Estimates for ideal, clean interfaces

surrogate r²SCAN+rVV10 predicts that Pnma Nb2C(011) on Pm-3m YbIn(110) has a work of separation W$_{sep}$ of 2.4 J/m2.

surrogate r²SCAN+rVV10 gives I4/mcm Mo2B(101) on Fm-3m ThN(100) a work of separation W$_{sep}$ of 3.3 J/m2.